Learned estimates of DFT results for possibly hypothetical materials (not calculations)

We ran ML-r²SCAN+U on the (021) surface of Ba3NiSb2O9 (space group C2/c) and found that its position of filled surface states above the valence band edge is 0.261 eV.
When the (0001) face of hexagonal gallium antimonide (space group P6₃mc, hexagonal) is calculated with ML-r²SCAN, the position of filled surface states above the valence band edge is 0.251 eV.
When the (301) surface of Tl3MoF6 (space group I4/m) is calculated with ML-r²SCAN, the position of filled surface states above the valence band edge is 0.169 eV.
We ran ML-r²SCAN on the (3 0 1) face of orthorhombic calcium scandium gallium oxide CaScGaO₄ (space group Pnma, orthorhombic) and found that its position of filled surface states above the valence band edge is 0.63 eV.
We ran ML-r²SCAN on the (131) surface of CuTa2S6 (space group Pbcn) and found that its position of filled surface states above the valence band edge is 0.172 eV.
When the (011̄2) face of rhombohedral nickel molybdenum oxide NiMoO₃ (space group R3c, rhombohedral) is calculated with ML-r²SCAN, the position of filled surface states above the valence band edge is 0.212 eV.
When the (0 1 0) face of triclinic aluminum orthoborate (space group P1̄, triclinic) is calculated with ML-r²SCAN, the position of filled surface states above the valence band edge is 0.63 eV.
When the (0 0 1) face of triclinic La₂S₆O₂₁ (space group P1̄, triclinic) is calculated with ML-r²SCAN, the position of filled surface states above the valence band edge is 0.393 eV.
We ran ML-r²SCAN on the (0 2 1) face of orthorhombic Ag₂Hf(SeO₃)₂F₂ (space group Cmce, orthorhombic) and found that its position of filled surface states above the valence band edge is 0.512 eV.
We ran ML-r²SCAN on the (1 0 0) face of orthorhombic Ba₃GaO₄F (space group Pnma, orthorhombic) and found that its position of filled surface states above the valence band edge is 0.520 eV.
When the (10-2) surface of Hf2TiO5 (space group P-1) is calculated with ML-r²SCAN+U, the position of filled surface states above the valence band edge is 0.203 eV.
When the (123̄2) face of rhombohedral Na₃LiNp₄C₄S₂₀ (space group R3m, rhombohedral) is calculated with ML-r²SCAN, the position of filled surface states above the valence band edge is 0.231 eV.
When the (0 1 0) face of beta-BaCu₄S₃ is calculated with ML-r²SCAN, the position of filled surface states above the valence band edge is 0.191 eV.
When the (1 1 0) face of cubic strontium zirconium hafnium oxide Sr₂ZrHfO₆ (space group Fm3̄m, cubic) is calculated with ML-r²SCAN, the position of filled surface states above the valence band edge is 0.351 eV.
We ran ML-r²SCAN+rVV10 on the (100) surface of Sr2SnSe4 (space group Pnma) and found that its position of filled surface states above the valence band edge is 0.499 eV.
When the (022̄1) face of rhombohedral strontium lithium telluride SrLi₂Te₆ (space group R3, rhombohedral) is calculated with ML-r²SCAN, the position of filled surface states above the valence band edge is 0.154 eV.
When the (101̄2) face of hexagonal strontium nickelate (space group P6₃/mmc, hexagonal) is calculated with ML-r²SCAN+U, the position of filled surface states above the valence band edge is 0.76 eV.
When the (1 0 1) face of orthorhombic barium tin sulfide Ba₂SnS₄ (space group Pnma, orthorhombic) is calculated with ML-r²SCAN+rVV10, the position of filled surface states above the valence band edge is 0.504 eV.
When the (1 1 2) face of triclinic Be₂B₆O₁₁ (space group P1̄, triclinic) is calculated with ML-r²SCAN, the position of filled surface states above the valence band edge is 0.479 eV.
When the (0001) face of rhombohedral magnesium hexafluorostannate (space group R3̄, rhombohedral) is calculated with ML-r²SCAN, the position of filled surface states above the valence band edge is 1.15 eV.
We ran ML-r²SCAN+rVV10 on the (1 0 1) face of orthorhombic Nd₂OSe₂ (space group Pnma, orthorhombic) and found that its position of filled surface states above the valence band edge is 0.347 eV.
When the (112̄0) face of rhombohedral sodium thallium oxide NaTlO₂ (space group R3̄m, rhombohedral) is calculated with ML-r²SCAN, the position of filled surface states above the valence band edge is 0.200 eV.
We ran ML-r²SCAN on the (1 1 0) face of monoclinic La₂ZnSiO₆ (space group C2/c, monoclinic) and found that its position of filled surface states above the valence band edge is 0.215 eV.
We ran ML-r²SCAN on the (10-10) surface of Sr3Si6O12N2 (space group P-3) and found that its position of filled surface states above the valence band edge is 0.85 eV.